Properties predicted by machine learning for possibly hypothetical materials:

amorphous TiO$_2$-SiO$_2$-B$_2$O$_3$ (molar ratio 66.3:30.1:3.6) / ML-r²SCAN+rVV10 (remark: a learned potential made the glass) / material density 3.17 g/cc
RhCuV$_7$Ti$_3$Sc$_4$ [R$\bar{3}$m] / ML-revTPSS / estimated E$_{gap}$ 0.00 eV
Pt$_4$Y$_3$Ca$_2$(0 0 1) [P2$_1$/c] / ML-r2SCAN meta-GGA / E$_{vac}$ − E$_F$ 3.03 eV
amorphous Al$_2$O$_3$-SiO$_2$-Ta$_2$O$_5$ (23 mol% SiO$_2$ and 4.4 mol% Ta$_2$O$_5$, balance Al$_2$O$_3$) / an ML model of a learned potential / mass density ρ$_m$ 3.21 g/cc
Ta(110) on LiCl(001) (rock salt structure) / ML-r²SCAN+rVV10 with HSE06 band edges / n-SBH 3.27 eV
Rh$_3$Ir$_2$Ni$_9$ [P3] / ML-r2SCAN meta-GGA / estimated E$_{gap}$ 0.00 eV
Be$_4$LiN$_3$ [P3m1] / ML-r2SCAN meta-GGA / CBM effective mass 0.65 m₀
SrPaF7 [P-1] / ML-r2SCAN meta-GGA / CBM effective mass 45 m₀
Ta$_2$BaO$_6$ [P4$_2$/mnm], substitutional cobalt impurity at the barium site (Co$_\text{Ba}$) / ML-r²SCAN with HSE06 band edges (remark: further charges may be stable) / charge-state transition level (1+/0) referenced to the VBM 1.39 eV
Ba2FeUO6 [I4/mmm], (103) surface, from the bulk band edges / ML-HSE06 hybrid DFT / ionization potential (IP) 4.89 eV
amorphous Si60Y35Mg5 oxide / ML-r²SCAN+rVV10 (remark: a learned potential made the glass) / material density 3.48 g/cc
IrBiO$_3$(20$\bar{2}$1) [P6$_3$22] / an ML model of the study of adsorption in HSE06 (starting from r²SCAN's structures) / energy of fluorine adsorption with the Heyd–Scuseria–Ernzerhof (HSE06) functional -0.63 eV
interface of Al$_x$Ga$_{1-x}$As (x = 0.8125) with In$_{0.25}$Ga$_{0.75}$As$_{0.4375}$P$_{0.5625}$ on GaAs(001) / ML-HSE06 + SOC (remark: this method failed a lab check) / conduction band offset E$_c$(In$_{0.25}$Ga$_{0.75}$As$_{0.4375}$P$_{0.5625}$) − E$_c$(Al$_{0.8125}$Ga$_{0.1875}$As) -0.13 eV
K(110) on B-ended ReB2(0001) (rhenium diboride structure) / ML-r²SCAN+rVV10 (remark: this method failed a lab check) / work of interfacial separation per unit area 1.23 J m-2
SrK$_2$F$_4$(1 0 0) [I4$_1$/amd] / ML-r2SCAN meta-GGA / ionization potential (IP) 6.74 eV
Be3PN [Pnma], neutral N vacancy, N-rich / ML-r2SCAN meta-GGA / defect formation enthalpy ΔH$_f$ 5.16 eV
La3ScIn3GaO12 [R-3] / ML-r2SCAN meta-GGA / shear modulus G 69 GPa
Ir$_2$Sn$_3$Ti$_7$ [P2$_1$/m] / ML-r2SCAN meta-GGA / enthalpy of formation -0.55 eV atom⁻¹
V$_2$O$_5$ [Cc], substitutional molybdenum impurity at the vanadium site (Mo$_\text{V}$), at the chemical potential limit most favorable to the defect / ML-r²SCAN with HSE06 band edges (remark: further charges may be stable) / energy of defect formation with the Fermi level at the gap centre -1.05 eV
Sn$_{12}$Ga$_2$Cd$_4$Ca$_3$ [R$\bar{3}$] / ML-r2SCAN meta-GGA / plasma frequency 3.56 eV
Pnma NiSi(001) covered by Pm$\bar{3}$m HfIr$_3$(100) / ML-r²SCAN+rVV10 (remark: this method failed a lab check) / interface separation energy 5.11 J m-2
Tl$_{10}$Se$_4$Te [P4/n] / ML-HSE06+D3 / estimated E$_{gap}$ 0.58 eV
WS$_2$ [P6$_3$/mmc], substitutional fluorine impurity at the sulfur site (F$_\text{S}$) / ML-DD-RSH-CAM (remark: further charges may be stable) / charge-state transition level (0/1-) referenced to the VBM 1.42 eV
amorphous Ge$_{37}$As$_{35}$S$_{28}$ / ML-r²SCAN+D3 (remark: a learned potential made the glass) / estimated electronic band gap ignoring tail states 1.37 eV
6H-SiC(000$\bar{1}$) contacted by PdSn / ML-r²SCAN with HSE06 band edges (remark: this method failed a lab check) / n-SBH 1.21 eV
MnCl$_2$ bilayer / ML-r²SCAN+rVV10 (remark: this method failed a lab check) / separation work 0.188 J m-2
Si(100) contacted by LaH$_2$ / ML-r²SCAN with HSE06 band edges (remark: this method failed a lab check) / n-SBH 0.08 eV
Cr$_2$PtNiO$_6$ [Cc] / ML-r²SCAN+U / K$_0$ 209 GPa
YMg2 [P63/mmc], Mg migration by the vacancy mechanism, path: the easiest / ML-r²SCAN on a learned potential's paths / migration energy 0.43 eV
BaZrCs$_2$Te$_4$(1 1 1) [P2/m] / ML-r²SCAN+rVV10 / ionization potential (IP) 3.93 eV
BiCo$_{13}$La$_6$ [I4/mcm] / ML-r²SCAN+D4 / enthalpy of formation -0.12 eV atom⁻¹
TiCuYLaO$_6$ [Pc] / ML-r²SCAN+U, with HSE06's ε∞ / static relative permittivity 34.7